According to ML-r²SCAN with HSE06 band edges, arsenic at the germanium position (As(Ge)) in Ba2MgGe2O7 [P-42_1m, no. 113] (growth conditions giving the lowest defect formation energy) (remark: further charges may be stable) has a formation energy E_f of the defect with charge +1 for a Fermi level at the top of the valence band of -2.49 eV.

At the ML-r²SCAN with HSE06 band edges level, Pt on K's site in K2PtSe2 [Cmc21] (in the growth that favours it most) (remark: further charges may be stable) shows a formation energy E_f of the defect with charge +1 for a Fermi level at the top of the valence band of 1.11 eV.

According to ML-r²SCAN+rVV10 with HSE06 band edges, an antimony self-interstitial (Sb(i)) in ordered Ga0.2In0.8Sb [Imm2, no. 44] (growth conditions giving the lowest defect formation energy) (remark: further charges may be stable) has a formation energy E_f of the defect with charge +1 for a Fermi level at the top of the valence band of 2.31 eV.

According to ML-r²SCAN with HSE06 band edges, As vacancy in Na8Al3VAg3As8 [P21/c] (in the growth that favours it most) (remark: further charges may be stable) has a formation energy E_f of the defect with charge +1 for a Fermi level at the top of the valence band of 1.19 eV.

According to ML-r²SCAN+rVV10 with HSE06 band edges, a tellurium self-interstitial (Te(i)) in Mg6BeCdTe8 [I-4, no. 82] (growth conditions giving the lowest defect formation energy) (remark: further charges may be stable) has a formation energy E_f of the defect with charge +1 for a Fermi level at the top of the valence band of 1.11 eV.

According to ML-r²SCAN with HSE06 band edges, fluorine at the oxygen position (F(O)) in BiNbO4 [I4_1/a, no. 88] (growth conditions giving the lowest defect formation energy) (remark: further charges may be stable) has a formation energy E_f of the defect with charge +1 for a Fermi level at the top of the valence band of -2.23 eV.

At the ML-r²SCAN with HSE06 band edges level, chlorine at the oxygen position (Cl(O)) in ZnV2O6 [C2/m, no. 12] (growth conditions giving the lowest defect formation energy) (remark: further charges may be stable) shows a formation energy E_f of the defect with charge +1 for a Fermi level at the top of the valence band of -1.26 eV.

At the ML-r²SCAN with HSE06 band edges level, nickel at the zinc position (Ni(Zn)) in Zn2WO4 [C2/c, no. 15] (growth conditions giving the lowest defect formation energy) (remark: further charges may be stable) shows a formation energy E_f of the defect with charge +1 for a Fermi level at the top of the valence band of 1.15 eV.

At the ML-r²SCAN with HSE06 band edges level, Sn on Bi's site in CaBi2O4 [C2/m] (in the growth that favours it most) (remark: further charges may be stable) shows a formation energy E_f of the defect with charge +1 for a Fermi level at the top of the valence band of -0.13 eV.

According to ML-r²SCAN with HSE06 band edges, silicon at the gallium position (Si(Ga)) in LiHg2GaS4 [I-42m, no. 121] (growth conditions giving the lowest defect formation energy) (remark: further charges may be stable) has a formation energy E_f of the defect with charge +1 for a Fermi level at the top of the valence band of -1.27 eV.

At the ML-r²SCAN+rVV10 with HSE06 band edges level, holmium at the barium position (Ho(Ba)) in Ba3InSe4Br [I4/mcm, no. 140] (growth conditions giving the lowest defect formation energy) (remark: further charges may be stable) shows a formation energy E_f of the defect with charge +1 for a Fermi level at the top of the valence band of -0.54 eV.

According to ML-r²SCAN with HSE06 band edges, In on Er's site in ErBi2O4Cl [P4/mmm] (in the growth that favours it most) (remark: further charges may be stable) has a formation energy E_f of the defect with charge +1 for a Fermi level at the top of the valence band of 0.23 eV.

According to ML-r²SCAN with HSE06 band edges, an yttrium self-interstitial (Y(i)) in BaY2O4 [Pnma, no. 62] (growth conditions giving the lowest defect formation energy) (remark: further charges may be stable) has a formation energy E_f of the defect with charge +1 for a Fermi level at the top of the valence band of 2.37 eV.

According to ML-r²SCAN+rVV10 with HSE06 band edges, hydrogen in an interstitial position (H(i)) in BeCdTeSe [R3m, no. 160] (growth conditions giving the lowest defect formation energy) (remark: further charges may be stable) has a formation energy E_f of the defect with charge +1 for a Fermi level at the top of the valence band of 1.47 eV.

At the ML-r²SCAN with HSE06 band edges level, hydrogen in an interstitial position (H(i)) in Al5C3N [P6_3/mmc, no. 194] (growth conditions giving the lowest defect formation energy) (remark: further charges may be stable) shows a formation energy E_f of the defect with charge +1 for a Fermi level at the top of the valence band of -0.02 eV.

At the ML-r²SCAN with HSE06 band edges level, gadolinium at the zinc position (Gd(Zn)) in Zn3BeSe4 [I-42m, no. 121] (growth conditions giving the lowest defect formation energy) (remark: further charges may be stable) shows a formation energy E_f of the defect with charge +1 for a Fermi level at the top of the valence band of -0.07 eV.